Surrogate-model predictions

{"formula": "film of fcc Pd (100) on delafossite CuCrO2 (1-102)", "xc": "ML-predicted r2SCAN+rVV10", "remark": "this method failed a lab check: work of separation", "work of separation [J m-2]": 1.83}
{"formula": "film of hexagonal ZrNi3 (10-10) on monoclinic LuTaO4 (11-1)", "xc": "ML-predicted r2SCAN+rVV10", "remark": "this method failed a lab check: work of separation", "work of separation [J m-2]": 1.38}
{"formula": "film of trigonal ZrSe2 (0001) on cubic ScPdSb (100)", "xc": "ML-predicted r2SCAN+rVV10", "work of separation [J m-2]": 0.85}
{"formula": "Fd-3m YNi2(111) on P63/mcm Zr5Al3C(0001)", "xc": "ML-predicted r2SCAN+rVV10", "work of separation [J m-2]": 4.27}
{"formula": "film of orthorhombic BaPd (010) on cubic HfN (100)", "xc": "ML-predicted r2SCAN+rVV10", "work of separation [J m-2]": 0.79}
{"formula": "P6/mmm VB2(10-12) on Pnnm InS(010)", "xc": "ML-predicted r2SCAN+rVV10", "remark": "this method failed a lab check: work of separation", "work of separation [J m-2]": 2.62}
{"formula": "Cu3Au (111) deposited on NaCl (001) (rock salt structure)", "xc": "ML-predicted r2SCAN+rVV10", "remark": "this method failed a lab check: a work of adhesion's change between two substrates", "work of separation [J m-2]": 0.44}
{"formula": "I4/mmm MoSi2(101) on P212121 BeO2H2(011)", "xc": "ML-predicted r2SCAN+rVV10", "remark": "this method failed a lab check: work of separation", "work of separation [J m-2]": 0.71}